Estimated by a model fitted to DFT

- barium(110)/BaO-ended cubic perovskite-structured barium titanate (001): ML-estimated r²SCAN+rVV10 (remark: this method failed a lab check: a work of adhesion's change between two substrates) work of separation 0.42 J m⁻²
- orthorhombic AuSn4(001) on hexagonal niobium nitride (10-10): ML-estimated r²SCAN+rVV10 work of separation 0.9 J m⁻²
- Pm-3m Ti3InN(100) on Fm-3m Pd(100): ML-estimated r²SCAN+rVV10 work of separation 4.44 J m⁻²
- cubic indium monotelluride (111) on cubic xenon(111): ML-estimated r²SCAN+rVV10 (remark: this method failed a lab check: work of separation) work of separation 0.19 J m⁻²
- hexagonal ZrNi3(10-10) on cubic boron nitride (111)B: ML-estimated r²SCAN+rVV10 (remark: this method failed a lab check: work of separation) work of separation 4.22 J m⁻²
- P4/mmm TiAl(001) on Fm-3m Al(100): ML-estimated r²SCAN+rVV10 work of separation 4.78 J m⁻²
- P63/mmc Ti2AlN(0001) on R-3c LaCuO3(11-20): ML-estimated r²SCAN+rVV10 work of separation 7.27 J m⁻²
- cubic lanthanum antimonide (100) on cubic rhodium(111): ML-estimated r²SCAN+rVV10 work of separation 2.68 J m⁻²
- trigonal IrGe4(0001) on hexagonal palladium silicide (0001): ML-estimated r²SCAN+rVV10 work of separation 3.01 J m⁻²
- tetragonal diplatinum silicide (112) on hexagonal Pd2Ge(10-10): ML-estimated r²SCAN+rVV10 work of separation 2.86 J m⁻²
- Ni(111) on SiC(11−20) (4H structure): ML-estimated r²SCAN+rVV10 (remark: this method failed its lab check) work of separation 3.65 J m⁻²
- cubic cesium chloride (110) on cubic magnesium orthogermanate (110): ML-estimated r²SCAN+rVV10 work of separation 1.08 J m⁻²
- hexagonal trititanium aluminide (10-10) on cubic silver(111): ML-estimated r²SCAN+rVV10 work of separation 2.66 J m⁻²
- Li(110) on NiSi2(110) (fluorite structure): ML-estimated r²SCAN+rVV10 (remark: this method has passed no lab check, and failed one on pairs that react) work of separation 2.03 J m⁻²
- cubic platinum(111) on orthorhombic strontium zinc oxide (100): ML-estimated r²SCAN+rVV10 (remark: this method failed a lab check: work of separation) work of separation 1.24 J m⁻²
- P6/mmm SrPd5(10-10) on Pca21 CoAsS(010): ML-estimated r²SCAN+rVV10 (remark: this method failed a lab check: work of separation) work of separation 1.91 J m⁻²
- P63/mmc Tm(0001) on Pm-3m LiTl(111): ML-estimated r²SCAN+rVV10 work of separation 1.96 J m⁻²
- Cmcm VB(111) on R-3m Y2C(10-14): ML-estimated r²SCAN+rVV10 work of separation 2.7 J m⁻²
- trigonal silver subfluoride (10-10) on orthorhombic palladium monosilicide (011): ML-estimated r²SCAN+rVV10 work of separation 2.06 J m⁻²
- orthorhombic chromium tetraboride (101) on orthorhombic Ba3GeO(010): ML-estimated r²SCAN+rVV10 (remark: this method failed a lab check: work of separation) work of separation 1.13 J m⁻²
- cubic TiRe(111) on orthorhombic YGe3(021): ML-estimated r²SCAN+rVV10 work of separation 4.11 J m⁻²
- Immm V3B4(001) on I41md NbP(101): ML-estimated r²SCAN+rVV10 work of separation 4.08 J m⁻²
- cubic lutetium nitride (100) on titanium dioxide (112) (I41/amd): ML-estimated r²SCAN+rVV10 work of separation 0.91 J m⁻²
- monoclinic CuAl(001) on cubic thallium chloride (100): ML-estimated r²SCAN+rVV10 (remark: this method failed a lab check: work of separation) work of separation 0.73 J m⁻²